| compound | space group | system | theory | result |
|---|---|---|---|---|
| GaN$_5$Y$_4$ | P2/m | neutral V$_{\mathrm{N}}$ defect, at the N-rich extreme | ML-r²SCAN | ΔE$_f$ 1.70 eV |
| Co$_3$Fe$_8$O$_{16}$Zn | P1 | - | ML-r²SCAN | low-frequency dielectric constant 15.8 |